| Compound | Symmetry | Case | Method | Remark | Result |
|---|---|---|---|---|---|
| Ge | Cmce | dilute Pt solute | ML-r2SCAN+rVV10 | - | impurity solution energy relative to its pure element -0.08 eV |
| amorphous SiAlLaTiON (18.8 at.% Si, 10.4 at.% Al, 8 at.% La, 2.8 at.% Ti, 38.4 at.% O and 21.6 at.% N) | - | - | ML-r2SCAN | a learned potential made the glass | form. energy -2.46 eV/atom |
| monoclinic Mg$_5$Nb$_3$N$_8$ | C2/m, #12 | - | ML-r2SCAN | - | shear modulus μ 152 GPa |
| cubic VCo$_2$ | Fd-3m, #227 | (111) facet | ML-r2SCAN | - | electron work function 4.40 eV |
| trigonal Zr$_2$FeBeB$_5$ | P3m1, #156 | - | ML-PBEsol | - | electrical resistivity at 300 K 26.9 μΩ cm |
| amorphous Si$_{20.2}$Ta$_{9.8}$Y$_{4.9}$O$_{50.8}$N$_{14.3}$ | - | - | an ML model of a learned potential | - | density (d) 4.48 g/cc |
| La3CoRu | P21/m | - | ML-r2SCAN | - | B$_0$ 41.7 GPa |
| Ca/α-Ga$_2$O$_3$(0001) metal-semiconductor junction | - | - | ML-r2SCAN with HSE06 band edges | this method failed a lab check | n-type SBH -0.10 eV |